Rough figures, taken from calculations and perturbed at random

{"formula": "monoclinic ZrO2", "case": "Y on Zr's site next to Y on Zr's site", "xc": "approximate HSE06", "binding energy of the pair in charge state -2 [eV]": -0.07}
{"formula": "α-quartz SiO2", "case": "Mg at a Si site paired with a Li_i interstitial", "xc": "approximate HSE06", "0/-1 ionization level above the VBM [eV]": 2.08}
{"formula": "wurtzite GaN", "case": "nearest-neighbour configuration of C occupying one Ga site and substitutional C on the Ga site", "xc": "approximate HSE06", "binding energy (positive if they attract) (C_Ga(+1) + C_Ga(+1) + 2 e⁻ → C_Ga–C_Ga(0)) [eV]": 2.46}
{"formula": "α-Al2O3", "case": "Ge occupying one Al site adjacent to a single Y atom replacing Al", "xc": "approximate HSE06", "remark": "Ge_Al–Y_Al(-3) may not be converged; some electrons of Ge_Al–Y_Al(-3) may be the host's own", "transition level above valence band (-1/-3) [eV]": 7.52}
{"formula": "HfO2", "sg": "Pca21", "case": "complex of a Mg atom occupying a Hf site and a Ta_Hf substitution", "xc": "approximate HSE06", "remark": "the host may rearrange around Mg_Hf–Ta_Hf(+2); a lower state of Mg_Hf–Ta_Hf(+2) may be missing; the host may rearrange around Mg_Hf(+1)", "complex binding energy for total charge +2 [eV]": 0.01}
{"formula": "zinc-blende InP", "case": "Cd substituting for In directly beside one Mg atom in place of a host In atom", "xc": "approximate HSE06", "transition level above valence band (-1/-2) [eV]": 0.37}
{"formula": "Ge-I", "case": "Sn occupying one Ge site and Sb substituting for Ge on neighbouring sites", "xc": "approximate HSE06", "binding energy for E_F pinned at the conduction band's bottom [eV]": 0.04}
{"formula": "diamond", "case": "N atom at an interstitial site carrying total charge 0, unpaired electrons: 1", "xc": "approximate HSE06", "long-range migration barrier (in all three dimensions) [eV]": 2.23}
{"formula": "zinc-blende GaP", "case": "Mg on Ga's site next to Zn on Ga's site", "xc": "approximate HSE06", "binding energy (positive if they attract) (between neutral defects) [eV]": 0.12}
{"formula": "4H-SiC", "case": "As at a Si site next to substitutional O on the C sublattice", "xc": "approximate HSE06", "+2/+1 charge-state transition energy above the VBM [eV]": 0.61}
{"formula": "β-Ga2O3", "case": "C_O-In_Ga pair", "xc": "approximate HSE06", "binding energy evaluated at the conduction band's bottom [eV]": -0.15}
{"formula": "bixbyite Sc2O3", "case": "Al_Sc-Zr_Sc complex", "xc": "approximate HSE06", "transition level above valence band (+1/0) [eV]": 4.8}
{"formula": "Hf0.5Zr0.5O2 in hafnia's polar orthorhombic form, with Hf and Zr in alternate (001) planes", "case": "vacancy on the O sublattice and the Sc_Hf substitutional defect side by side", "xc": "approximate HSE06", "reaction energy gain for Sc_Hf(-1) + v_O(+1) → Sc_Hf–v_O(0) [eV]": 0.31}
{"formula": "InGaZnO4", "sg": "P2/m", "case": "vacancy on the In sublattice and the Li-on-Zn substitution on neighbouring sites, an ordered alloy", "xc": "approximate HSE06", "remark": "Li_Zn–v_In(+1) can rearrange into a lower defect; the host may rearrange around Li_Zn–v_In(+1); a lower state of Li_Zn–v_In(+1) may be missing; Li_Zn–v_In can rearrange into a lower defect; the host may rearrange around v_In(0)", "binding energy (attraction positive) for Li_Zn(+1) + v_In(0) → Li_Zn–v_In(+1) [eV]": 1.07}
{"formula": "Y3Al5O12", "sg": "Ia-3d", "case": "Cl hopping via vacancies, garnet, on O's site, paired with a vacancy of O, charge +3", "xc": "approximate r2SCAN", "diffusion barrier (in all three dimensions) [eV]": 2.74}
{"formula": "silicon", "case": "substitutional Ga on the Si site as a nearest neighbour of an extra Mn atom between lattice sites", "xc": "approximate HSE06", "E_C − ε(+1/0) [eV]": 0.24}
{"formula": "bulk hexagonal BN", "case": "Si_B substitutional defect in the first coordination shell of the Al_B substitutional defect", "xc": "approximate HSE06", "binding energy for Al_B(0) + Si_B(+1) → Al_B–Si_B(+1) [eV]": 0.1}
{"formula": "2H-WSe2", "case": "Cl on Se's site next to interstitial H", "xc": "approximate HSE06", "ε(+2/+1) measured down from the conduction band edge [eV]": 0.55}
{"formula": "Si3N4", "case": "Be interstitial, q = +2, β-phase", "xc": "approximate r2SCAN", "activation energy for migration (along [0 0 1]) [eV]": 0.45}
{"formula": "hexagonal La2O3", "sg": "P-3m1", "case": "N substituting for O beside Al on the La site", "xc": "approximate HSE06", "+4/+2 level relative to the VBM [eV]": 1.79}